Output of a DFT surrogate for real and hypothetical materials

| compound | space group | system | method | surface energy per unit area [J m⁻²] |
|---|---|---|---|---|
| hexagonal Sc2NiAl3 | P63/mmc | (11-23) surface | ML-DFT (PBEsol) | 1.74 |